Within ML-r2SCAN, MgPtZn2 (Pmmn) (remark: without LO-TO splitting) is found to have an ω_max(Γ) of 268 1/cm.

BeF4LiNa (Cmcm) was studied in ML-r²SCANh (remark: without LO-TO splitting), where its ω_max(Γ) equals 892 1/cm.

Within ML-r²SCAN+U, Mn2Na4O10Si3 (C2/c) (remark: without LO-TO splitting) is found to have an ω_max(Γ) of 1042 1/cm.

Within ML-r²SCAN+U, NiO3Ra3Se2Sr (P-1) (remark: without LO-TO splitting) is found to have an ω_max(Γ) of 520 1/cm.

Ge2B2O7 (C2/c) was studied in ML-r²SCAN+U (remark: without LO-TO splitting), where its ω_max(Γ) equals 1276 1/cm.

chalcopyrite AgAlTe2 was studied in ML-r²SCANh (remark: without LO-TO splitting), where its ω_max(Γ) equals 318 1/cm.

At3Br9O4Pa4 (P-6m2) was studied in ML-r²SCAN+rVV10 (remark: without LO-TO splitting), where its ω_max(Γ) equals 598 1/cm.

CsGa2F6 (Fd-3m) was studied in ML-r²SCAN+U (remark: without LO-TO splitting), where its ω_max(Γ) equals 535 1/cm.